(1 1 1) ScPt5Zn surface [P4/mmm, No. 123]
functional: ML-r²SCAN
surface energy: 1.8 J/m2

HoMg(110) (Pm-3m) on top of AlN(10-10) (P63mc)
functional: ML-r²SCAN+rVV10 with HSE06 band edges
remark: this method failed a lab check; 4f levels left out
electron barrier: 2.4 eV

ZrO2 with a Pd3Ta metal gate
functional: ML-r²SCAN
remark: a learned potential made the glass; this method failed a lab check
effective work function: 4.4 eV

ZrO2 with a crystalline NbZr metal gate
functional: ML-r²SCAN
remark: a learned potential made the glass
unrelaxed work of separation: 4.0 J/m²